Estimated by a model fitted to DFT

## P4/nmm TaMoN(001) on Pnnm CaCl2(110)
estimated r2SCAN+rVV10 results
remark: this method failed a lab check: work of separation
ideal work of separation (W_sep): 0.51 J m⁻²

## Pnma TiB (101)/Pnma Sn₂S₃ (001)
estimated r2SCAN+rVV10 results
remark: this method failed a lab check: work of separation
ideal work of separation (W_sep): 3.67 J m⁻²